1. CuBiO5As (space group P-1): ML-r2SCAN+U+rVV10 Young's modulus 76 GPa
2. Heusler AlNbRu2: ML-DFT (r2SCAN) Young's modulus 352 GPa
3. AlFe3Sc4 (space group R-3m): ML-DFT (r2SCAN) Young's modulus 87 GPa
4. Zr2KAsSb2 (space group P-3m1): ML-DFT (r2SCAN) Young's modulus 74 GPa
5. In8Sc7NaTe16 (space group P-1): ML-r2SCAN+rVV10 Young's modulus 59 GPa
6. IrFe3Al2 (space group C2/c): ML-DFT (r2SCAN) Young's modulus 199 GPa
7. Be8Pd7Fe (space group Fd-3m): ML-DFT (r2SCAN) Young's modulus 213 GPa
8. ZrHgO3 (space group R-3c): ML-DFT (r2SCAN) Young's modulus 197 GPa
9. Tl3BSe3 (space group P21/m): ML-r2SCAN+rVV10 Young's modulus 20 GPa
10. Re3ON (space group P63mc): ML-DFT (r2SCAN) Young's modulus 402 GPa
11. RuMo4Cr3Mn2Sc2 (space group F-43m): ML-DFT (r2SCAN) Young's modulus 192 GPa
12. Sn2ZnCaN4 (space group Cmm2): ML-r2SCAN+U Young's modulus 123 GPa
13. AgLaSi2 (space group Cmcm): ML-DFT (PBEsol) Young's modulus 138 GPa
14. Sr10Ir3Pd5Ru2N5 (space group P4/mmm): ML-DFT (r2SCAN) Young's modulus 95 GPa
15. WSiGe3 (space group P-3m1): ML-DFT (r2SCAN) Young's modulus 181 GPa
16. NbO5V (space group Pmm2): ML-DFT (r2SCAN) Young's modulus 123 GPa